Estimates, from a fitted model

ML-estimated Knoop hardness [GPa]:
ZnP6O11 = 5.9
H2.07Ge1.93 = 2.49
Ba0.7Eu0.3B6 (Pm-3m) = 27.2
ZrIr2Ge = 8.1
NiS1.97Te0.03 = 7.0
LaFe3.76Ru0.24Al8 = 8.4
Zn3S2Cl2 = 1.26
YAs0.98P0.02O4 = 6.2
Pt0.79Rh0.21 (Fm-3m) = 0.79
La2CN2O2 = 4.87
Zr2Al0.21Sn0.79C = 4.15
CaZnRh = 4.08
ZrBa3O5 = 5.4
CaZn3Hf4O12 = 10.9
YSi6 (Pm-3m) = 7.0
Fe0.6Ni0.4As = 6.3
Ta0.09Zr0.91C = 26.5
CoNi3Ge2 = 3.93
NaH2AsO4 = 1.61
MnC2H4 = 2.42
ZnOs3Rh2S10 = 7.2
Mg0.57Pd0.43TiO3 = 9.9
YAs2C2 = 4.56
Ta0.4V0.6C = 32.4
MgFe2Se3 = 1.83
SCl4 = 0.489
HfWTi = 4.32
MnSb2 = 2.57
Ca0.931Mg2.0198Li0.0412Al0.008 = 2.03
MgTa2 = 4.69
Mo2TiNiN2 (P63/mmc) = 10.8